Compound & Method & Interfacial energy γ [J/m2] \\
\hline
film of BaSi on O-terminated diamond (110) & ML-r²SCAN & -1.9 \\
film of RhAs on InP (001) & ML-r²SCAN & 0.6 \\
Zr3Ir on GaAs(001) & ML-r²SCAN & -0.4 \\
film of Ti$_{5}$Ge$_{3}$ on AlGaN$_{2}$ (10$\bar{1}$0) & ML-r²SCAN & 0.8 \\